Estimated by a model fitted to DFT

- WC(112̄0)/VIr₃(100): ML-r²SCAN+rVV10 work of separation 5.58 J/m²
- Mo(111)/NaHoS₂(0001): ML-r²SCAN+rVV10 (remark: this method failed a lab check: work of separation) work of separation 1.37 J/m²
- In₂O₃(112̄0) (corundum type)–Pb(001) interface: ML-r²SCAN+rVV10 (remark: this method failed a lab check: a work of adhesion's change between two substrates) work of separation 0.76 J/m²
- Fm-3m Li2S(110) on P63/mmc MgMoN2(10-12): ML-r²SCAN+rVV10 work of separation 1 J/m²
- Pm-3m Fe4N(100) on Pm-3m NbO(100): ML-r²SCAN+rVV10 work of separation 4.28 J/m²
- Co₂MnSi(111)/HoRh(100): ML-r²SCAN+rVV10 work of separation 4.57 J/m²
- Cu(111)/CuAlS₂(101): ML-r²SCAN+rVV10 (remark: this method failed a lab check: work of separation) work of separation 1.23 J/m²
- Zr-terminated orthorhombic perovskite-structured SrZrO₃(101)–Cu(111) interface: ML-r²SCAN+rVV10 (remark: this method failed a lab check: a work of adhesion's change between two substrates) work of separation 1.21 J/m²
- ZrGe(001)/AcH₂(110): ML-r²SCAN+rVV10 work of separation 1.31 J/m²
- Ru(101̄0)/FeS₂(100): ML-r²SCAN+rVV10 (remark: this method failed a lab check: work of separation) work of separation 2.7 J/m²
- CaAg(001)/TiC(100): ML-r²SCAN+rVV10 work of separation 1.66 J/m²
- CuGaO₂(011̄2)/Cu₂CdGeTe₄(001): ML-r²SCAN+rVV10 work of separation 0.66 J/m²